Estimates, from a fitted model

For each compound: ML-estimated thermal conductivity κ [W/(m K)]; ML-estimated highest phonon frequency [cm⁻¹]
iron tantalum selenide FeTa₃Se₁₀, 1.62, 275
Ba₂Pr₀.₇Ce₀.₃Cu₃O₆.₉₂ (Pmmm), 4.62, 578
Cd₀.₂Ga₀.₈Sb₀.₇Te₀.₃, 4.10, 228
Tm₂GeI₂, 1.36, 203
barium manganese telluride BaMn₂Te₂, 1.14, 208
PrBS₂.₄Te₀.₆, 1.16, 911
KSbTe₂, 0.80, 161
MnNb2Se4, 2.18, 295
Mg1.69Cu0.31O2, 9.2, 593
Ga₀.₉₇B₀.₀₃N, 47.9, 746
KBeGa₂AgSe₅, 0.63, 508
barium copper bismuth oxide BaCuBi₂O₅, 1.62, 650
intermetallic CsNdMn₄, 1.97, 253
aluminum indium phosphide Al₀.₃₇In₀.₆₃P, 11.7, 423
yttrium neodymium selenide YNdSe₃, 1.24, 224
vanadium phosphide V₃P₂, 8.3, 478
lithium iridium sulfide LiIr₂S₄, 6.8, 405
Mo₀.₆₉W₀.₃₁S₀.₇Se₁.₃, 23.1, 435
ordered Al₀.₇₅In₀.₂₅AgTe₀.₅S₁.₅, 0.447, 447
chromium tin telluride CrSnTe₃, 1.20, 249
SrIn₆Fe₃B₂S₁₆, 1.20, 678
calcium strontium fluoride Ca₀.₄₅Sr₀.₅₅F₂, 4.25, 354
cesium rhodium phosphide CsRh₂P₂, 14.4, 434
beryllium chromium iron oxide BeCr₀.₀₁Fe₁.₉₉O₄, 9.4, 833
Sr₂Ba₃Sn₃Se₂₀Ga₆, 0.53, 296
LiSc(WS₄)₂, 2.04, 498
ScGeTe₃, 1.54, 314
Nb4InTe4, 1.43, 262
europium selenide Eu₁₇Se₁₅, 2.99, 132
IrClO, 14.3, 647
lutetium sulfide Lu₅S₇, 4.22, 325
Ce₂Si₃C₃, 13.1, 838